Machine-learning estimates, not calculations

* hexagonal La2O3, nearest-neighbour pair of a single As atom replacing O and the N_O substitutional defect: ML-estimated HSE06 (remark: shallow levels aren't counted) 0/-2 charge-state transition energy above the VBM 3.16 eV
* C-type Y2O3, substitutional Si on the Y site and Ta occupying one Y site side by side: ML-predicted HSE06 (remark: shallow levels aren't counted) transition level above valence band (+3/+1) 4.3 eV
* alpha-quartz SiO2, one C atom in place of a host O atom next to a single Be atom replacing Si: ML-estimated HSE06 (remark: shallow levels aren't counted) energy of the -2/-4 transition above the valence band top 6.95 eV
* 4H-SiC, Li_Si-H_i complex: ML-estimated HSE06 (remark: shallow levels aren't counted) E(-1/-2) − E_VBM 1.37 eV
* rutile GeO2 (P42/mnm), Na at an interstitial site with a single B atom replacing Ge as its nearest neighbour: estimated HSE06 (remark: shallow levels aren't counted) location of ε(+1/0) above the valence band edge 0.3 eV
* baddeleyite-type HfO2, 1NN complex of the Re-on-Hf substitution with Se occupying one O site: estimated HSE06 (remark: shallow levels aren't counted) transition level for +2/+1 relative to the VBM 2.5 eV
* monoclinic ZrO2, 1NN complex of substitutional C on the O site with Ba on the Zr sublattice: surrogate HSE06 (remark: shallow levels aren't counted) +6/+4 level, VBM-referenced 0.6 eV
* diamond cubic Si (Fd-3m), Au on the Si sublattice directly beside Au occupying one Si site: surrogate HSE06 (remark: shallow levels aren't counted) transition level above valence band (-1/-2) 0.98 eV
* bulk hexagonal BN, nearest-neighbor pair of Mg at a B site and a Ga atom occupying a B site: surrogate HSE06 (remark: shallow levels aren't counted) energy of the 0/-1 transition above the valence band top 2.33 eV
* rutile SnO2, Zn at a site normally held by Sn next to Cl at an interstitial site: estimated HSE06 (remark: shallow levels aren't counted) (+2/+1) level measured from the valence band maximum 0.07 eV
* wurtzite GaN, complex of an Y_Ga substitution and a N vacancy: ML-estimated HSE06 (remark: shallow levels aren't counted) transition level above valence band (0/-1) 3.1 eV
* zinc-blende InP (F-43m), Sc_In substitutional defect with a vacant P site as its nearest neighbour: surrogate HSE06 (remark: shallow levels aren't counted) +1/-1 level, VBM-referenced 1.11 eV
* β-Si3N4, Hf at a site normally held by Si next to a vacant N site: estimated HSE06 (remark: shallow levels aren't counted) position of the -2/-3 level above the VBM 5.2 eV
* anatase TiO2 (I41/amd), vacancy left by a missing O atom next to As occupying one O site: surrogate HSE06 (remark: shallow levels aren't counted) transition level above valence band (+7/+3) 2.2 eV
* wurtzite AlN, C on N's site next to Cd on Al's site: estimated HSE06 (remark: shallow levels aren't counted) thermodynamic +2/0 level above the valence band 1.18 eV
* α-Al2O3, Li atom at an interstitial site beside Zr replacing an Al atom: surrogate HSE06 (remark: shallow levels aren't counted) ε(+2/+1) referenced to the valence band edge 5.53 eV
* zinc-blende GaAs (F-43m), Te on As's site next to interstitial vanadium (V, which isn't a vacancy): estimated HSE06 (remark: shallow levels aren't counted) transition level above valence band (+1/0) 1.26 eV
* Hf0.5Zr0.5O2 in hafnia's polar orthorhombic form, with Hf and Zr in alternate (001) planes, single Y atom replacing Zr next to the Fe-on-Zr substitution: ML-estimated HSE06 (remark: shallow levels aren't counted) thermodynamic -2/-3 level above the valence band 3.43 eV
* rhombohedral LaAlO3 (R-3c), Sr substituting for Al and Y occupying one Al site on neighbouring sites: estimated HSE06 (remark: shallow levels aren't counted) +1/0 ionization level above the VBM 0.69 eV
* beta-Ga2O3, Zn substituting for Ga beside Nb on the Ga site: ML-predicted HSE06 (remark: shallow levels aren't counted) +1/0 level relative to the VBM 3.27 eV
* B1 MgO, Cu_Mg-Ge_Mg complex: surrogate HSE06 (remark: shallow levels aren't counted) +3/+2 thermodynamic level (from VBM) 0.3 eV
* hafnon, HfSiO4, one Ni atom in place of a host Hf atom and O substituting for Si on neighbouring sites: surrogate HSE06 (remark: shallow levels aren't counted) transition level above valence band (-4/-6) 6.12 eV
* bulk 2H-WSe2, vacancy of Se next to interstitial Na: estimated HSE06 (remark: shallow levels aren't counted) (+1/0) level measured from the valence band maximum 0.66 eV
* zircon, ZrSiO4, C_Si-Sr_Zr pair: ML-estimated HSE06 (remark: shallow levels aren't counted) -1/-2 level relative to the VBM 1.7 eV
* zinc-blende GaP, nearest-neighbor pair of a Cu interstitial and a vacancy on the P site: estimated HSE06 (remark: shallow levels aren't counted) ε(-1/-2) referenced to the valence band edge 1.78 eV